## Pb(111) on TiC(001) (rock salt structure)
ML-r2SCAN+rVV10 results
remark: this method failed a lab check
work of separation: 1.1 J/m²

## Ru(0001) deposited on TaSi$_2$(10−11)
ML-r2SCAN+rVV10 results
remark: this method failed a lab check
work of separation: 4.6 J/m²

## TiN(001) deposited on SrMoO$_4$(112)
ML-r2SCAN+rVV10 results
remark: this method failed a lab check
work of separation: 0.9 J/m²

## Pt(111) deposited on B-terminated ScB$_2$(11−21)
ML-r2SCAN+rVV10 results
remark: this method failed a lab check
work of separation: 4.6 J/m²

## Re(0001) on BaO(110) (rock salt structure)
ML-r2SCAN+rVV10 results
remark: this method failed a lab check
work of separation: 1.4 J/m²

## Pb(111) deposited on MoO$_3$(100)
ML-r2SCAN+rVV10 results
remark: this method failed a lab check
work of separation: 0.6 J/m²

## Rh(001) deposited on TaN-terminated Ta$_2$N(10−11)
ML-r2SCAN+rVV10 results
remark: this method failed a lab check
work of separation: 4.2 J/m²

## Ni(001) on V-ended VB2(0001) (aluminium diboride structure)
ML-r2SCAN+rVV10 results
remark: this method failed a lab check
work of separation: 5.7 J/m²

## Y(0001) on RhSi(110) (FeSi structure)
ML-r2SCAN+rVV10 results
remark: this method failed a lab check
work of separation: 3.5 J/m²

## Bi(0001) deposited on MoB(110)
ML-r2SCAN+rVV10 results
remark: this method failed a lab check
work of separation: 1.2 J/m²

## AgMg(110) on TiO2-ended BaTiO3(001) (cubic perovskite structure)
ML-r2SCAN+rVV10 results
remark: this method failed a lab check
work of separation: 1.5 J/m²

## Cu(111) deposited on Mg$_2$SiO$_4$(100)
ML-r2SCAN+rVV10 results
remark: this method failed a lab check
work of separation: 0.9 J/m²

## Al(111) on MgTiO3(10−14) (ilmenite structure)
ML-r2SCAN+rVV10 results
remark: this method failed a lab check
work of separation: 1.0 J/m²

## Cd(0001) deposited on CaSnO$_3$(001)
ML-r2SCAN+rVV10 results
remark: this method failed a lab check
work of separation: 0.8 J/m²

## Sn(100) deposited on MgO(001)
ML-r2SCAN+rVV10 results
remark: this method failed a lab check
work of separation: 0.4 J/m²

## Sb(0001) on ZnO(11−20) (wurtzite structure)
ML-r2SCAN+rVV10 results
remark: this method failed a lab check
work of separation: 0.6 J/m²